ML-r2SCAN meta-GGA predicts that the La12BiMg3Al5Se27(10-1) surface (P1) has a surface energy of 0.6 J/m2. ML-r²SCAN+rVV10 predicts that the Zr3SnO8(111) surface (P1) has a surface energy of 1.5 J/m2.